hexagonal Al4Sn2Sr2Zr (space group P63/mmc, #194) by ML-r²SCAN (remark: without LO-TO splitting) → highest Γ-point phonon frequency 341 cm^-1
orthorhombic In3Pd2 (space group Immm, #71) by ML-r²SCAN → estimated energy band gap 0.0 eV
monoclinic GeInO (space group C2/m, #12), (20-1) surface plane by ML-r²SCAN → ionization potential (IP) 4.7 eV
tetragonal LaZr8 (space group I4/mmm, #139) by ML-r²SCAN → intraband plasma frequency 4.2 eV
YbHg(111)/ZrOS(110) interface by ML-r2SCAN+rVV10 with HSE06 band edges (remark: this method failed a lab check) → Schottky barrier Φ_n 0.6 eV
amorphous Ge–As–Te–S (10 at.% Ge, 43 at.% As, 3 at.% Te and 44 at.% S) by ML-r2SCAN+rVV10 (remark: a learned potential made the glass) → modulus of elasticity 18 GPa
cubic HgLuO5V (space group I213, #199), (100) surface plane by ML-r2SCAN+U → surface energy γ 0.7 J m-2
Bi solute in Ta at 400 K by ML-r²SCAN → ΔG_seg at grain boundaries -0.8 eV